{"formula": "a-ScSiON (21.2 at.% Sc, 19.6 at.% Si, 35.5 at.% O and 23.7 at.% N)", "xc": "an ML model of a learned potential", "density [g/cc]": 3.34}
{"formula": "amorphous silicon titanium aluminum oxide (Ti/(Si+Ti+Al) = 0.31, Al/(Si+Ti+Al) = 0.22)", "xc": "an ML model of a learned potential", "density [g/cc]": 2.73}
{"formula": "amorphous As49Sc35Al16 oxide", "xc": "an ML model of a learned potential", "density [g/cc]": 3.67}
{"formula": "a-Te-Sb (27 at.% Sb, balance Te)", "xc": "an ML model of a learned potential", "density [g/cc]": 6.09}
{"formula": "a-S-Ge-Sb-Te (20 at.% Ge, 7 at.% Sb and 7 at.% Te, balance S)", "xc": "an ML model of a learned potential", "density [g/cc]": 2.96}
{"formula": "amorphous Sb12As12Te76", "xc": "an ML model of a learned potential", "density [g/cc]": 5.87}
{"formula": "amorphous Sb41Y35Ta24 oxide", "xc": "an ML model of a learned potential", "density [g/cc]": 5.44}
{"formula": "amorphous lanthanum silicon titanium tantalum oxide (Si/(La+Si+Ti+Ta) = 0.24, Ti/(La+Si+Ti+Ta) = 0.14, Ta/(La+Si+Ti+Ta) = 0.13)", "xc": "an ML model of a learned potential", "density [g/cc]": 5.44}